Estimated by a model fitted to DFT

crystal	functional	remark	result
In (101) (I4/mmm)/PbSe (100) (Fm-3m) junction	ML-predicted r²SCAN+rVV10	this method failed a lab check: work of separation	work of separation (WoS) 0.61 J m-2
LaRu2 (111) (Fd-3m)/K2Pt (111) (Fm-3m) junction	ML-predicted r²SCAN+rVV10	this method failed a lab check: work of separation	work of separation (WoS) 1.58 J m-2
Ta3B2 (100) (P4/mbm)/TaSe3 (001) (P2_1/m) junction	ML-predicted r²SCAN+rVV10	-	work of separation (WoS) 2.11 J m-2
Sb (0001) (R-3m)/LuMg (110) (Pm-3m) junction	ML-predicted r²SCAN+rVV10	-	work of separation (WoS) 1.35 J m-2
I-42m V3S(110) on Cmce P(010)	ML-predicted r²SCAN+rVV10	this method failed a lab check: work of separation	work of separation (WoS) 1.87 J m-2
Pt(001) on TaN-ended TaN(10−11) (tungsten carbide structure)	ML-predicted r²SCAN+rVV10	this method has passed no lab check, and failed one on pairs that react	interfacial cleavage energy 4.06 J m-2
P63mc ZnO(0001)B on F-43m BAs(111)B	ML-predicted r²SCAN+rVV10	-	work of separation (WoS) 2.16 J m-2
Ta3B2 (110) (P4/mbm)/Na3P (0001) (P6_3/mmc) junction	ML-predicted r²SCAN+rVV10	this method failed a lab check: work of separation	work of separation (WoS) 1.68 J m-2